A fitted model's guesses for possibly hypothetical materials (not simulated directly):

ML-r2SCAN run on Al (P6_3/mmc), isolated Mo impurity finished: impurity solution energy relative to its pure element = -0.7 eV
ML-r2SCAN run on NbRh5In4 (P4/mmm) finished: compression modulus = 178 GPa
ML-r2SCAN run on Sn4HfO6 (Cc) finished: hole effective mass m_p* = 1.3 m_0
ML-r2SCAN run on (0001)-oriented ScCr3 surface (P-6m2) finished: H adsorption energy (r2SCAN) = -0.9 eV